Machine-learning estimates (not simulated directly)

We ran ML-r2SCAN on Ba6 F8 Ni5 Sb2 Te6 (#22) (at 300 K) and found that its lattice thermal conductivity κl in the absence of isotopic disorder is 1.19 W m⁻¹ K⁻¹.